compound  space group  case  method  remark  result
Sr4Mg3Mn14O31  Cc  V_Sr migration, ion charge: 2, path: the easiest  ML-r²SCAN+U on a learned potential's paths  -  migration barrier Em 1.95 eV
TiMn5C3  C2/m  -  ML-r2SCAN meta-GGA  -  estimated E_gap 0.00 eV
P63/mmc Tm(0001) on C2/c SrGa4O7(110)  -  -  ML-r²SCAN+rVV10  this method failed a lab check  work of separation (WoS) 3.23 J m-2
cubic ScAl3(100) deposited on TiO2(112) (I41/amd)  -  -  ML-r²SCAN+rVV10 with HSE06 band edges  this method failed a lab check  φBn 0.20 eV